Learned estimates of DFT results (not calculations)

interface of GaAsP (P fraction 0.0625) with Al0.25Ga0.75As0.625Sb0.375, coherently strained to (110)-oriented Ge | ML-HSE06 + SOC (remark: this method failed a lab check) | conduction band step from the first layer to the second layer: 0.15 eV
interface of InGaAs (In fraction 0.25) with InAlP (In fraction 0.75), coherently strained to (001)-oriented InP | ML-HSE06 + SOC (remark: this method failed a lab check) | conduction band step from the first layer to the second layer: 0.58 eV